Neural-network predictions for known or invented materials.

[ML-r²SCAN] MoIr3/AlSb(001) Schottky junction: specific interface energy γ_i = 0.57 J/m²
[ML-r²SCAN] LaZn/3C-SiC(110) Schottky junction: specific interface energy γ_i = 1.48 J/m²
[ML-r²SCAN] ScGa/Si(001) Schottky junction, with interfacial B: specific interface energy γ_i = 0.28 J/m²
[ML-r²SCAN] Sn/ZnO(0001) Schottky junction: specific interface energy γ_i = 0.68 J/m²
[ML-r²SCAN] Hf5Ge3/β-Ga2O3(100) Schottky junction: specific interface energy γ_i = -2.49 J/m²
[ML-r²SCAN] Ni4B3/ZnO(000-1) Schottky junction: specific interface energy γ_i = 1.25 J/m²
[ML-r²SCAN] Ti5Ge3 on CdSe(10-10): specific interface energy γ_i = 0.14 J/m²
[ML-r²SCAN] PtTe/Ge(110) Schottky junction: specific interface energy γ_i = 0.34 J/m²
[ML-r²SCAN] Ru2B3/O-terminated diamond(110) Schottky junction: specific interface energy γ_i = -1.11 J/m²
[ML-r²SCAN] BaGe on ZnS(110): specific interface energy γ_i = -1.20 J/m²
[ML-r²SCAN] NbRh/AlAs(001) Schottky junction: specific interface energy γ_i = 0.63 J/m²
[ML-r²SCAN] Ta/AlN(10-10) Schottky junction: specific interface energy γ_i = 2.11 J/m²